At the ML-r²SCAN with HSE06 band edges level, a Mn-site vacancy ($\mathrm{V_{Mn}}$) in Zn$_3$MnFe$_8$S$_{16}$ (zinc manganese iron sulfide) (P-42$_1$c) (growth conditions giving the lowest defect formation energy) (remark: further charges may be stable) shows a ΔH$_f$ (E$_F$ = E$_{VBM}$ + E$_g$/2) of 1.27 eV.
At the ML-r²SCAN with HSE06 band edges level, F on the O site ($\mathrm{F_{O}}$) in Y$_2$Rb$_5$Si$_4$O$_{13}$F (P2$_1$/m) (growth conditions giving the lowest defect formation energy) (remark: further charges may be stable) shows a ΔH$_f$ (E$_F$ = E$_{VBM}$ + E$_g$/2) of 0.33 eV.
According to an ML model of the study of a defect (r²SCAN, against HSE06's band edges), interstitial H in ZnSiO3 (R-3) (remark: further charges may be stable) has a formation energy of the defect with the Fermi level at mid-gap, under growth conditions that favour it of 1.26 eV.
At the ML-r²SCAN with HSE06 band edges level, interstitial H ($\mathrm{H_{i}}$) in tetragonal WMgSr$_2$O$_6$ (growth conditions giving the lowest defect formation energy) (remark: further charges may be stable) shows a ΔH$_f$ (E$_F$ = E$_{VBM}$ + E$_g$/2) of 0.61 eV.
At the ML-r²SCAN with HSE06 band edges level, interstitial H ($\mathrm{H_{i}}$) in IrP$_2$ (iridium phosphide) (P2$_1$/c) (growth conditions giving the lowest defect formation energy) (remark: further charges may be stable) shows a ΔH$_f$ (E$_F$ = E$_{VBM}$ + E$_g$/2) of 1.81 eV.
According to ML-r²SCAN+rVV10 with HSE06 band edges, a Ni substitutional on Mg ($\mathrm{Ni_{Mg}}$) in ordered Mg$_{0.25}$Hg$_{0.75}$Te (P-43m) (growth conditions giving the lowest defect formation energy) (remark: further charges may be stable) has a ΔH$_f$ (E$_F$ = E$_{VBM}$ + E$_g$/2) of 0.69 eV.
According to ML-r²SCAN with HSE06 band edges, Na vacancy in NaLi3GeO4 (I41/a) (in the growth that favours it most) (remark: further charges may be stable) has a ΔH$_f$ (E$_F$ = E$_{VBM}$ + E$_g$/2) of 0.44 eV.
According to ML-r²SCAN with HSE06 band edges, Si on the S site ($\mathrm{Si_{S}}$) in SiS$_2$ (P2$_1$/c) (growth conditions giving the lowest defect formation energy) (remark: further charges may be stable) has a ΔH$_f$ (E$_F$ = E$_{VBM}$ + E$_g$/2) of 2.39 eV.
According to ML-r²SCAN+rVV10 with HSE06 band edges, Mg on Al's site in InAl4Sb5 (Imm2) (in the growth that favours it most) (remark: further charges may be stable) has a ΔH$_f$ (E$_F$ = E$_{VBM}$ + E$_g$/2) of 0.04 eV.
According to ML-r²SCAN with HSE06 band edges, an O-site vacancy ($\mathrm{V_{O}}$) in La$_4$Ti$_3$O$_{12}$ (lanthanum titanium oxide) (P1) (growth conditions giving the lowest defect formation energy) (remark: further charges may be stable) has a ΔH$_f$ (E$_F$ = E$_{VBM}$ + E$_g$/2) of -2.48 eV.
According to ML-r²SCAN with HSE06 band edges, Te on the Hg site ($\mathrm{Te_{Hg}}$) in ordered Mg$_{0.25}$Hg$_{0.5}$Zn$_{0.25}$Te (I-4) (growth conditions giving the lowest defect formation energy) (remark: further charges may be stable) has a ΔH$_f$ (E$_F$ = E$_{VBM}$ + E$_g$/2) of 1.48 eV.
At the ML-r²SCAN+rVV10 with HSE06 band edges level, a Si substitutional on P ($\mathrm{Si_{P}}$) in GeP (C2/m) (growth conditions giving the lowest defect formation energy) (remark: further charges may be stable) shows a ΔH$_f$ (E$_F$ = E$_{VBM}$ + E$_g$/2) of 0.97 eV.
At the ML model of the study of a defect (r²SCAN, against HSE06's band edges, with one trapped carrier's self-interaction removed) level, Cr on Ta's site in Li4TaSb3Te12 (R3) (remark: further charges may be stable) shows a formation energy of the defect with the Fermi level at mid-gap, under growth conditions that favour it of 0.18 eV.
At the ML model of the study of a defect (r²SCAN+rVV10, against HSE06's band edges) level, interstitial H ($\mathrm{H_{i}}$) in La$_5$KC$_2$Cl$_{10}$ (P2$_1$/c) (remark: further charges may be stable) shows a formation energy of the defect with the Fermi level at mid-gap, under growth conditions that favour it of 0.96 eV.
According to ML-r²SCAN with HSE06 band edges, a B substitutional on O ($\mathrm{B_{O}}$) in In$_6$TeO$_{12}$ (R-3) (growth conditions giving the lowest defect formation energy) (remark: further charges may be stable) has a ΔH$_f$ (E$_F$ = E$_{VBM}$ + E$_g$/2) of 2.77 eV.
At the ML model of the study of a defect (r²SCAN, against HSE06's band edges, with one trapped carrier's self-interaction removed) level, an Au substitutional on H ($\mathrm{Au_{H}}$) in H$_{12}$C$_8$N$_3$O$_{16}$ (P-1) (remark: further charges may be stable) shows a formation energy of the defect with the Fermi level at mid-gap, under growth conditions that favour it of 1.36 eV.
At the ML-r²SCAN with HSE06 band edges level, the S self-interstitial ($\mathrm{S_{i}}$) in TlAg$_2$GaS$_4$ (thallium silver gallium sulfide) (I-4) (growth conditions giving the lowest defect formation energy) (remark: further charges may be stable) shows a ΔH$_f$ (E$_F$ = E$_{VBM}$ + E$_g$/2) of 1.28 eV.
According to an ML model of the study of a defect (r²SCAN, against HSE06's band edges), a Sm substitutional on Th ($\mathrm{Sm_{Th}}$) in Ce$_3$Th$_4$O$_{14}$ (cerium thorium oxide) (C2/m) (remark: further charges may be stable) has a formation energy of the defect with the Fermi level at mid-gap, under growth conditions that favour it of 0.44 eV.
At the ML-r²SCAN with HSE06 band edges level, Si on Ga's site in Cu2ScGaO4 (P-3m1) (in the growth that favours it most) (remark: further charges may be stable) shows a ΔH$_f$ (E$_F$ = E$_{VBM}$ + E$_g$/2) of 2.27 eV.
According to an ML model of the study of a defect (r²SCAN, against HSE06's band edges), interstitial H in HfGeO4 (P212121) (remark: further charges may be stable) has a formation energy of the defect with the Fermi level at mid-gap, under growth conditions that favour it of 0.58 eV.
At the ML-r²SCAN with HSE06 band edges level, the O self-interstitial ($\mathrm{O_{i}}$) in BiHf$_7$Zr$_8$O$_{32}$ (bismuth hafnium zirconium oxide) (Cmm2) (growth conditions giving the lowest defect formation energy) (remark: further charges may be stable) shows a ΔH$_f$ (E$_F$ = E$_{VBM}$ + E$_g$/2) of 1.64 eV.
According to ML-r²SCAN+rVV10 with HSE06 band edges, a Co substitutional on Cd ($\mathrm{Co_{Cd}}$) in Cd$_3$Bi$_2$Se$_6$ (cadmium bismuth selenide) (R3) (growth conditions giving the lowest defect formation energy) (remark: further charges may be stable) has a ΔH$_f$ (E$_F$ = E$_{VBM}$ + E$_g$/2) of 0.36 eV.
At the ML-r²SCAN with HSE06 band edges level, interstitial H in NbON (P21/c) (in the growth that favours it most) (remark: further charges may be stable) shows a ΔH$_f$ (E$_F$ = E$_{VBM}$ + E$_g$/2) of 0.55 eV.
At the ML-r²SCAN+rVV10 with HSE06 band edges level, Si on Ga's site in GaSe2 (I41) (in the growth that favours it most) (remark: further charges may be stable) shows a ΔH$_f$ (E$_F$ = E$_{VBM}$ + E$_g$/2) of 0.79 eV.